Output of a DFT surrogate for real and hypothetical materials

Compound	Symmetry	Theory	ε_∞
MnAlO2	R-3m	ML-hybrid DFT (HSE06)	4.99